Q: What does ML-r²SCAN give for the (011) surface of Ni2GaP (space group P21/c)?
A: The surface energy is 1.37 J/m2.

Task: estimate the ML-r2SCAN+rVV10 with HSE06 band edges result for TiO₂(101) (rutile structure) with a Cu(111) overlayer.
Answer: electron barrier 0.42 eV